Surrogate-model predictions

Compound & Theory & Remark & Result \\
\hline
film of scandium diboride (10-11) on HfMo2 (111) & ML-estimated r²SCAN+rVV10 & - & work of separation (WoS) 4.59 J/m^2 \\
film of LaRh2 (110) on hafnium diboride (0001) & ML-estimated r²SCAN+rVV10 & - & work of separation (WoS) 4.93 J/m^2 \\
film of lithium (110) on Nb5Ge3 (211) & ML-estimated r²SCAN+rVV10 & - & work of separation (WoS) 2.05 J/m^2 \\
Immm Nb3B4(001) on F-43m CuCl(110) & ML-estimated r²SCAN+rVV10 & this method failed a lab check: work of separation & work of separation (WoS) 2.32 J/m^2 \\
film of BaMg2As2 (0001) on boron (10-11) & ML-estimated r²SCAN+rVV10 & - & work of separation (WoS) 1.7 J/m^2 \\
Ti(0001) on Mo5Si3(101) (W5Si3 structure) & ML-estimated r²SCAN+rVV10 & this method has passed no lab check, and failed one on pairs that react & interfacial cleavage energy 4.87 J/m^2 \\
film of Ir2Si (001) on neodymium oxybromide (001) & ML-estimated r²SCAN+rVV10 & this method failed a lab check: work of separation & work of separation (WoS) 0.43 J/m^2 \\
film of tetragonal molybdenum dioxide (100) on Ti3AlC (100) & ML-estimated r²SCAN+rVV10 & - & work of separation (WoS) 2.75 J/m^2 \\